Task: estimate the ML-DFT (r2SCAN) result for AlSi/SiO2 (remark: a learned potential made the glass).
Answer: unrelaxed W_sep 1.12 J m⁻²

Task: estimate the ML-r2SCAN+rVV10 with HSE06 band edges result for the ZrTe2/single-layer ZrSe3 junction (remark: this method failed a lab check).
Answer: ΦBn 0.45 eV

Task: estimate the ML-hybrid DFT (HSE06) result for the (10-12) facet of hexagonal Lu2O2S (No. 194) (from the bulk band edges).
Answer: ionization potential (IP) 4.98 eV

Q: What does ML-r2SCAN+rVV10 give for the (10-14) facet of rhombohedral Ag2Ba2Te3 (No. 166)?
A: The ionization potential (IP) is 4.35 eV.